Neither calculated nor measured, every value below is a machine-learned model's estimate of what the named method would find. Some random noise has been added.

This section concerns the W(110)/Sc2O3(110) (bixbyite structure) interface with N at an areal density of 7.3 nm^-2 (remark: not checked against measurements), whose relaxed work of separation (cost per unit area of detaching the film, with the impurity on the more favourable face) in ML-r2SCAN is about 0.9 J/m2.
Turning to the first-neighbour pair formed by a single vanadium interstitial and a single Be atom replacing Ge in rutile GeO2 (remark: all defects neutral), the ML-HSE06 defect-pair binding energy amounts to 6.8 eV.
The entry for an interstitial Ti atom attached to a vacancy decorated with three Al on adjacent substitutional sites in germanium (remark: all defects neutral) records the ML-HSE06 interstitial trapping energy as 3.0 eV.
System: Sr occupying one Ge site paired with a single Sc atom replacing Ge at nearest-neighbour distance in SiGe, ordered as zinc blende (the real alloy is random); functional: ML-HSE06; neutral-pair binding energy (positive when the pair is more stable than its separate neutral parts): 1.1 eV.
Note on Ni(111)/Al2O3(100) (β-gallia structure) with 0.60 ML of H between film and substrate (remark: this method failed a lab check: a work of adhesion's change between two substrates): work of adhesion (energy per area to part the interface into relaxed surfaces, leaving the impurity where the energy is lower) with ML-r2SCAN+rVV10 is 0.2 J/m2.
According to ML-HSE06, the binding energy (drop in energy from two distant neutral defects to one neutral pair) for a defect pair in germanium with an extra Hf atom between lattice sites next to Mg on the Ge sublattice equals 2.03 eV.
The pair dissociation energy (energy needed to split the neutral pair into isolated neutral defects) for B occupying one Sn site immediately neighbouring the V_O defect in SnO2 (P42/mnm), according to ML-HSE06, is 3.1 eV.
The binding energy of the added interstitial that ML-HSE06 assigns to Cu at an interstitial site added to a dopant-vacancy complex of composition Be3V in Si (remark: all defects neutral) is about 2.3 eV.
Checked the ML-HSE06 pair binding energy (neutral charge states, negative if unbound) for Hf occupying one In site and substitutional C on the Ga site on neighbouring sites in In0.5Ga0.5As, with In and Ga in alternate (001) planes (the real alloy is mostly random) and got 0.14 eV.
Checked the ML-r2SCAN work of separation for the TiAl(101)-on-Ti-ended Ti5Si3(0001) (Mn5Si3 structure) interface carrying 9.4 atoms/nm² of P (remark: not checked against measurements) and got 2.61 J/m2.
The ML-r2SCAN+rVV10 number for the relaxed interfacial work of separation of Sb(0001) deposited over 8.8 B atoms per square nanometre on MnP-type NiSi(111) (remark: this method has passed no lab check, and failed one on pairs that react) is 0.7 J/m2.
The binding energy (energy released when two neutral defects form a neutral pair) that ML-HSE06 assigns to the 1NN complex of the Ga monovacancy with substitutional Te on the O site in β-Ga2O3 is 6.49 eV.
Entry for the W(110)/δ-MoN-type MoN(10-11) stack with 3.5e14 atoms/cm² of H between the layers (remark: not checked against measurements): ML-r2SCAN relaxed separation work = 3.6 J/m².
